Every entry in this file is a machine-learned estimate of what the listed functional would return, not a calculated or measured result. Some random noise has been added.

The short answer is that the ML-predicted HSE06 hybrid DFT complex binding energy (> 0 is attractive) for neutral pair from neutral constituents for a Co–Te defect pair (Co_Zr–Te_O) in zircon (ZrSiO4) is 3.59 eV.
The binding energy (positive if they attract) (between neutral defects) obtained with ML-predicted HSE06 hybrid DFT for Mg on Hf's site next to interstitial Mo in monoclinic HfO2 (P21/c) is about 6.37 eV.
Checked the ML-predicted HSE06 hybrid DFT neutral-state binding energy for the titanium adatom adjacent to silicon occupying one Se site in ML WSe$_2$ and got 2.3 eV.
ML-predicted HSE06 hybrid DFT puts the binding energy (energy cost of separating the pair) for neutral pair from neutral constituents for a Be–Sc defect pair (Be(Mg)–Sc(i)) in MgO at 4.7 eV.
In this work, the pair binding energy (positive means attraction) for neutral pair from neutral constituents for a complex of a Hf atom occupying a B lattice site and a S atom occupying a N lattice site in zinc-blende BN at the ML-predicted HSE06 hybrid DFT level is 0.29 eV.
Density functional theory with ML-predicted HSE06 hybrid DFT puts the association energy for neutral pair from neutral constituents (positive means attraction) for a complex of the iron interstitial and a niobium-for-gallium substitution (Fe(i)–Nb(Ga)) in GaN at 0.9 eV.
In the ML-predicted HSE06 hybrid DFT description of the F_O–Nb_Si pair in ZrSiO4 (zirconium silicate) (I41/amd, #141), the E_bind (positive = bound) for neutral pair from neutral constituents is 0.1 eV.
Here the binding energy of the complex for neutral pair from neutral constituents (positive means attraction) for interstitial Li next to interstitial Na in anatase TiO2 (I41/amd) is given by ML-predicted HSE06 hybrid DFT as 0.8 eV.
[ML-predicted HSE06 hybrid DFT] The binding energy (positive if they attract) (between neutral defects) for vanadium on Y's site next to interstitial W in cubic Y2O3 (Ia-3) is 3.2 eV.
